Machine-learning estimates, not calculations

Formula & Theory & Remark & Ideal work of separation [J m⁻²] \\
\hline
Li(110) on NbC(100) & ML-r2SCAN+rVV10 & - & 1.76 \\
K2PdCl6 (111) deposited on Rb2PtCl6 (111) & ML-r2SCAN+rVV10 & - & 0.33 \\
SrMg$_{2}$As$_{2}$(0001) on RbPrSe$_{2}$(0001) & ML-r2SCAN+rVV10 & - & 0.38 \\
CsAu(110) on Zn$_{2}$SnO$_{4}$(010) [spinel (110)] & ML-r2SCAN+rVV10 & - & 1.15 \\
MoP(10$\bar{1}$1) on NbAu$_{2}$(10$\bar{1}$0) & ML-r2SCAN+rVV10 & - & 4.28 \\
Fm-3m PbTe(100) on Pnma Ba3GeO(010) & ML-r2SCAN+rVV10 & - & 0.68 \\
P-4m2 AlInAs2(112) [zincblende (110)] on Fm-3m KF(100) & ML-r2SCAN+rVV10 & - & 0.28 \\
I4/mcm W5Si3(101) on R-3m KLaTe2(0001) & ML-r2SCAN+rVV10 & this method failed a lab check: work of separation & 0.36 \\